CdF2(110)/Ba3V2O8(01-12) heterointerface by ML-r2SCAN+rVV10 with HSE06 band edges => valence band offset E_v(film) − E_v(substrate) -1.94 eV
Sr2Si(001) covered by ZrSiO4(110) by ML-r2SCAN+rVV10 (remark: this method failed a lab check) => work of separation 0.94 J/m^2
Zr7Ta9C16 (space group P-1) by ML-DFT (PBEsol) => bulk modulus 291 GPa
SrTb3Y3CuO10 (space group P21/m) by ML-hybrid DFT (HSE06) => static dielectric constant κ 20.6
Ba5Bi4O15 (space group P-3m1), O migration by the vacancy mechanism, charge: -2, path: the easiest by ML-HSE06 on a learned potential's paths => activation barrier for hopping 0.82 eV
InGeSbSe glass (atomic ratio In:Ge:Sb:Se = 2:48:9:41) by ML-r2SCAN+rVV10 (remark: a learned potential made the glass) => Young's modulus E 36.4 GPa
Ag2AlBS4 (space group I-4) by ML-DFT (r2SCAN) => static dielectric constant κ 8.4
BaInGaO4 (space group Pnma), (410) slab by ML-DFT (r2SCAN) => VBM depth below vacuum 5.44 eV
Hf6Si2O15 (space group Cm), point defect V_O^×, at the O-rich extreme by ML-DFT (r2SCAN) => E_f 5.95 eV
ZnCrIrO6 (space group P42nm) by ML-DFT (r2SCAN) => plasma frequency 0.60 eV
Fe(110) on TaN-terminated Ta2N(11−21) (ε-Fe2N structure) by ML-r2SCAN+rVV10 (remark: this method failed a lab check) => work of separation 4.28 J/m^2
C2H2CdIN3S (space group Pbcn) by ML-r2SCAN+rVV10 => bulk modulus 17.2 GPa
ZrPC glass (atomic ratio Zr:P:C = 52:43:5) by ML-DFT (r2SCAN) (remark: a learned potential made the glass; the modulus is about 15% above a fully relaxed glass's) => Young's modulus E 137 GPa
C6H5O4N3 (space group P-1), (101) slab by ML-DFT (r2SCAN) => VBM depth below vacuum 6.59 eV
Sn2SiO6 (space group P-31m) by ML-r2SCAN+rVV10 => formation enthalpy -2.13 eV atom⁻¹
Au(001) on Zr-terminated CaZrO3(010) (orthorhombic perovskite structure) by ML-r2SCAN+rVV10 with HSE06 band edges => n-type Schottky barrier height 2.83 eV